Surrogate-model predictions

{"compound": "baddeleyite-type HfO2", "system": "Cu occupying one Hf site in the first coordination shell of one Mg atom in place of a host Hf atom", "method": "surrogate HSE06", "remark": "shallow levels aren't counted", "energy of the 0/-1 transition above the valence band top [eV]": 0.89}
{"compound": "4H-SiC", "system": "Ta_Si substitution next to a Si vacancy", "method": "estimated HSE06", "E_B (neutral) [eV]": 2.25}